compound; space group; method; SOC-induced valence-band spin splitting [meV]
TiLi3CsPo2O2; P-1, no. 2; ML-r2SCAN + SOC; 0.00
Ag3K3As2; R-3m, no. 166; ML-r2SCAN + SOC; 0.00
TiAuIn; P-4m2; ML-r2SCAN + SOC; 1.25
Sr2Ba4Te3Se3; R3m, no. 160; ML-r2SCAN + SOC; 0.00
NbP2Se6; P1, no. 1; ML-r2SCAN + SOC; 31.56
NaZnGaF6; P-31c; ML-r2SCAN + SOC; 0.00
K2PtN4O8Cl2; P21/c, no. 14; ML-r2SCAN + SOC; 0.00
FrTa2(As3O10)(AsO4)2; P-1; ML-r2SCAN + SOC; 0.00
SnMg2S4; P4122, no. 91; ML-r2SCAN + SOC; 0.05
Te6H10ClO5P; P-1, no. 2; ML-r2SCAN + SOC; 0.00
Er2Sr3O5Cl2; I4/mmm, no. 139; ML-r2SCAN + SOC; 0.00
ZrCd4S6; Cc, no. 9; ML-r2SCAN + SOC; 0.53
Pb2Sn3O8; P63mc; ML-r2SCAN + SOC; 0.24
Si4H9NO3; P212121, no. 19; ML-r2SCAN + SOC; 0.02
Ag3Rb3Sb2; R-3m, no. 166; ML-r2SCAN + SOC; 0.00
Sr2SnAsP; P-1; ML-r2SCAN + SOC; 0.00
Rb2CsBAs2; C2/c, no. 15; ML-r2SCAN + SOC; 0.00
KNbF6; Fm-3m; ML-r2SCAN + SOC; 0.00
NaTl3Nb4O17Se2; Ama2, no. 40; ML-r2SCAN + SOC; 0.07
BiTl3Cl6; P42/m, no. 84; ML-r2SCAN + SOC; 0.00
Si5H11FN4O; P21, no. 4; ML-r2SCAN + SOC; 0.01
MgRbK2H5; P-43n, no. 218; ML-r2SCAN + SOC; 0.01
YTl3Cl6; P42/m, no. 84; ML-r2SCAN + SOC; 0.00
TlPF6; Pbcn, no. 60; ML-r2SCAN + SOC; 0.00